BeIn2O4 [Fd-3m] | ML-r2SCAN shifted to the HSE06 gap | direct absorption edge (α = 1 μm⁻¹): 4.06 eV